1. interface of PbTiO$_3$ with K$_{0.5}$Na$_{0.5}$NbO$_3$, coherently strained to (001)-oriented AgNbO$_3$: an ML model of a dielectric-dependent hybrid+SOC (remark: this method failed a lab check) electron barrier from the first layer into the second -0.45 eV
2. BiCsSeS(11$\bar{2}$6) [#160]: ML-r²SCAN+rVV10 ionization potential 4.25 eV